{"compound": "B3 Li2 N1 O4", "space_group": "I-4m2", "method": "ML-r²SCAN, quasi-harmonic to first order", "α_V/3 at 300 K (r2SCAN) [ppm/K]": 7.4}